A fitted model's guesses for real and hypothetical materials (not simulated directly).

ML-r²SCAN gives SrTiNi2Ge4O2 (space group Cmcm) a second-order elastic constant C11 of 179 GPa. ML-r²SCAN+rVV10 gives monoclinic Hf5H10Br2O2 (space group #14) a second-order elastic constant C11 of 125 GPa. ML-r²SCAN+rVV10 gives K2TiTe4 (space group C2/m) a second-order elastic constant C11 of 27 GPa. ML-r²SCAN+U predicts that orthorhombic Sr2CoTlO5 (space group #36) has a second-order elastic constant C11 of 189 GPa. ML-r²SCAN gives hexagonal BePt3 (space group #194) a second-order elastic constant C11 of 361 GPa. ML-r²SCAN gives monoclinic La8IrNi2 (space group #12) a second-order elastic constant C11 of 45 GPa. ML-r²SCAN gives cubic TaNb6Hg (space group #200) a second-order elastic constant C11 of 296 GPa. ML-r²SCAN gives GaSbAs (space group P213) a second-order elastic constant C11 of 105 GPa. ML-r²SCAN+rVV10 predicts that rhombohedral Tl2Sb2Te (space group #166) has a second-order elastic constant C11 of 56 GPa. ML-r²SCAN predicts that KSb(NO3)Cl3 (space group P21/c) has a second-order elastic constant C11 of 23 GPa. ML-r²SCAN gives orthorhombic Sc4GeCBi (space group #63) a second-order elastic constant C11 of 181 GPa. ML-r²SCAN gives MgZr2S3 (space group P4/mmm) a second-order elastic constant C11 of 194 GPa.